Estimates for ideal, clean interfaces

{"compound": "I4/mcm SrS2(112) on Cmcm DyCl3(010)", "method": "ML-estimated r²SCAN+rVV10", "work of separation per unit area [J m⁻²]": 0.43}
{"compound": "Na3OCl(100) with an AgLaOS(001) overlayer", "method": "ML-estimated r²SCAN+rVV10", "work of separation per unit area [J m⁻²]": 1.17}
{"compound": "ZnTe(110) with a SrTa4O11(10-12) overlayer", "method": "ML-estimated r²SCAN+rVV10", "work of separation per unit area [J m⁻²]": 0.79}
{"compound": "Al4C3(0001) with an YPd3(100) overlayer", "method": "ML-estimated r²SCAN+rVV10", "remark": "this method failed a lab check: work of separation", "work of separation per unit area [J m⁻²]": 2.29}
{"compound": "Cu3TaS4(110) with an AlB2-type YSi2(10-10) overlayer", "method": "ML-estimated r²SCAN+rVV10", "remark": "this method failed a lab check: work of separation", "work of separation per unit area [J m⁻²]": 0.85}
{"compound": "InBi(102) with a WC(11-20) overlayer", "method": "ML-estimated r²SCAN+rVV10", "work of separation per unit area [J m⁻²]": 2.15}
{"compound": "SrSb2O6(11-20) with a Mo(110) overlayer", "method": "ML-estimated r²SCAN+rVV10", "remark": "this method failed a lab check: work of separation", "work of separation per unit area [J m⁻²]": 3.51}
{"compound": "WSe2(0001) with an AlAsO4(0001) overlayer", "method": "ML-estimated r²SCAN+rVV10", "work of separation per unit area [J m⁻²]": 0.33}
{"compound": "P63/mmc Zr(10-10) on P-3m1 PtTe2(0001)", "method": "ML-estimated r²SCAN+rVV10", "work of separation per unit area [J m⁻²]": 2.49}
{"compound": "Fm-3m NaI(100) on I4/mmm Ba2PbO4(001)", "method": "ML-estimated r²SCAN+rVV10", "work of separation per unit area [J m⁻²]": 0.65}
{"compound": "SrMg2N2(0001) with a TiAl(101) overlayer", "method": "ML-estimated r²SCAN+rVV10", "remark": "this method failed a lab check: work of separation", "work of separation per unit area [J m⁻²]": 1.8}
{"compound": "Pt(111) on W2B(101) (CuAl2 structure)", "method": "ML-estimated r²SCAN+rVV10", "remark": "this method has passed no lab check, and failed one on pairs that react", "interface separation energy [J m⁻²]": 5.25}
{"compound": "YRh2(100) with a Ca(110) overlayer", "method": "ML-estimated r²SCAN+rVV10", "work of separation per unit area [J m⁻²]": 2.44}
{"compound": "WSi2(001) with an AuSn4(010) overlayer", "method": "ML-estimated r²SCAN+rVV10", "work of separation per unit area [J m⁻²]": 1.83}
{"compound": "W2C(111) with an YbSi2(11-20) overlayer", "method": "ML-estimated r²SCAN+rVV10", "work of separation per unit area [J m⁻²]": 3.2}
{"compound": "Cs2HgO2(001) with an Ag(100) overlayer", "method": "ML-estimated r²SCAN+rVV10", "remark": "this method failed a lab check: work of separation", "work of separation per unit area [J m⁻²]": 0.36}
{"compound": "ThCl4(101) with a PdTe2(0001) overlayer", "method": "ML-estimated r²SCAN+rVV10", "remark": "this method failed a lab check: work of separation", "work of separation per unit area [J m⁻²]": 0.19}
{"compound": "tetragonal HfO2(100) with a Li(110) overlayer", "method": "ML-estimated r²SCAN+rVV10", "remark": "this method failed a lab check: work of separation", "work of separation per unit area [J m⁻²]": 1.46}
{"compound": "Pm-3m TlCl(110) on Fm-3m CaTe(100)", "method": "ML-estimated r²SCAN+rVV10", "work of separation per unit area [J m⁻²]": 0.58}
{"compound": "P-421c Pd4S(100) on Fm-3m ZrO2(110)", "method": "ML-estimated r²SCAN+rVV10", "remark": "this method failed a lab check: work of separation", "work of separation per unit area [J m⁻²]": 1.63}
{"compound": "Cu(111) with a Cu3Sn(021) overlayer", "method": "ML-estimated r²SCAN+rVV10", "work of separation per unit area [J m⁻²]": 2.77}
{"compound": "F-43m InP(100) on Fd-3m ZnGa2O4(100)", "method": "ML-estimated r²SCAN+rVV10", "work of separation per unit area [J m⁻²]": 2.29}
{"compound": "K2O(111) with a TiO(20-1) overlayer", "method": "ML-estimated r²SCAN+rVV10", "remark": "this method failed a lab check: work of separation", "work of separation per unit area [J m⁻²]": 1.39}
{"compound": "Pm-3m MgPd(111) on Pm-3m KZnF3(110)", "method": "ML-estimated r²SCAN+rVV10", "remark": "this method failed a lab check: work of separation", "work of separation per unit area [J m⁻²]": 1.1}